Predictions of a model fitted to DFT for materials that may not exist

ML-r2SCAN+rVV10 run on a-Hf–Sn–In–Ca–O (12.6 at.% Hf, 8.9 at.% Sn, 8.2 at.% In, 7.4 at.% Ca and 62.8 at.% O) (remark: a learned potential made the glass) finished: mass density ρ_m = 6.97 g/cc